{"formula": "BaCuAs", "sg": "Cmm2", "case": "C on As's site", "xc": "ML-r2SCAN+rVV10 with HSE06 band edges", "remark": "further charges may be stable", "transition level above valence band (0/-1) [eV]": 0.19}
{"formula": "AsSF", "sg": "No. 11", "case": "F vacancy", "xc": "ML-DD-RSH-CAM", "remark": "further charges may be stable", "transition level above valence band (0/-1) [eV]": 3.00}
{"formula": "K3VO3S", "sg": "No. 11", "case": "Ta substitutional on vanadium", "xc": "ML-DFT-HSE06", "remark": "further charges may be stable", "transition level above valence band (0/-1) [eV]": 4.23}
{"formula": "SrMgZnF6", "sg": "No. 163", "case": "C substitutional on F", "xc": "ML-r2SCAN with HSE06 band edges", "remark": "further charges may be stable", "transition level above valence band (0/-1) [eV]": 4.53}
{"formula": "SiS2", "sg": "No. 122", "case": "Br substitutional on S", "xc": "ML-DFT-HSE06", "remark": "further charges may be stable", "transition level above valence band (0/-1) [eV]": 3.12}
{"formula": "Sr6SeS5", "sg": "No. 12", "case": "H substitutional on S", "xc": "ML-DFT-HSE06", "remark": "further charges may be stable", "transition level above valence band (0/-1) [eV]": 2.86}
{"formula": "Y3Sc2Ga3O12", "sg": "Ia-3d", "case": "Ga vacancy", "xc": "ML-r2SCAN with HSE06 band edges", "remark": "further charges may be stable", "transition level above valence band (0/-1) [eV]": 1.91}
{"formula": "LaZnPO", "sg": "No. 129", "case": "N substitutional on O", "xc": "ML-r2SCAN with HSE06 band edges", "remark": "further charges may be stable", "transition level above valence band (0/-1) [eV]": 0.00}
{"formula": "LuNbO4", "sg": "P213", "case": "Mg on Lu's site", "xc": "ML-DFT-HSE06", "remark": "further charges may be stable", "transition level above valence band (0/-1) [eV]": 0.85}
{"formula": "PtN2S2", "sg": "No. 12", "case": "O substitutional on N", "xc": "ML-DFT-HSE06", "remark": "further charges may be stable", "transition level above valence band (0/-1) [eV]": 1.86}
{"formula": "B4As3P", "sg": "No. 215", "case": "P-on-B antisite defect", "xc": "ML-DD-RSH-CAM", "remark": "further charges may be stable", "transition level above valence band (0/-1) [eV]": 1.88}
{"formula": "InAlP2", "sg": "No. 160", "case": "P interstitial", "xc": "ML-r2SCAN with HSE06 band edges", "remark": "further charges may be stable", "transition level above valence band (0/-1) [eV]": 1.17}
{"formula": "CuGaSeS", "sg": "No. 24", "case": "P substitutional on S", "xc": "ML-DD-RSH-CAM", "remark": "further charges may be stable", "transition level above valence band (0/-1) [eV]": 1.01}
{"formula": "Ba2Hf3Zr5Ta2O22", "sg": "No. 12", "case": "O vacancy", "xc": "ML-DD-RSH-CAM", "remark": "further charges may be stable", "transition level above valence band (0/-1) [eV]": 1.77}
{"formula": "AlICl6", "sg": "P21", "case": "Te on Cl's site", "xc": "ML-DFT-HSE06", "remark": "further charges may be stable", "transition level above valence band (0/-1) [eV]": 2.01}
{"formula": "AgBiSCl2", "sg": "No. 63", "case": "Sn substitutional on Bi", "xc": "ML-DFT-HSE06", "remark": "further charges may be stable", "transition level above valence band (0/-1) [eV]": 0.19}
{"formula": "Na6NBr3", "sg": "No. 14", "case": "Br vacancy", "xc": "ML-DD-RSH-CAM", "remark": "further charges may be stable", "transition level above valence band (0/-1) [eV]": 3.19}
{"formula": "BaSr4Au2O8", "sg": "No. 139", "case": "K substitutional on Ba", "xc": "ML-r2SCAN with HSE06 band edges", "remark": "further charges may be stable", "transition level above valence band (0/-1) [eV]": 0.50}
{"formula": "BaTeO3", "sg": "P21/m", "case": "interstitial O", "xc": "ML-DD-RSH-CAM", "remark": "further charges may be stable", "transition level above valence band (0/-1) [eV]": 2.94}
{"formula": "RbK2BO3", "sg": "No. 59", "case": "Rb vacancy", "xc": "ML-DD-RSH-CAM", "remark": "further charges may be stable", "transition level above valence band (0/-1) [eV]": 2.41}
{"formula": "LaAsO4", "sg": "No. 141", "case": "As interstitial", "xc": "ML-r2SCAN with HSE06 band edges", "remark": "further charges may be stable", "transition level above valence band (0/-1) [eV]": 4.18}
{"formula": "Zn2SnSiAs4", "sg": "No. 82", "case": "Rh substitutional on Si", "xc": "ML-DFT-HSE06", "remark": "further charges may be stable", "transition level above valence band (0/-1) [eV]": 0.75}
{"formula": "Ba2ZrO4", "sg": "No. 139", "case": "N substitutional on O", "xc": "ML-DFT-HSE06", "remark": "further charges may be stable", "transition level above valence band (0/-1) [eV]": 1.89}
{"formula": "Ge(SeO3)2", "sg": "No. 14", "case": "interstitial H atom", "xc": "ML-DFT-HSE06", "remark": "further charges may be stable", "transition level above valence band (0/-1) [eV]": 4.14}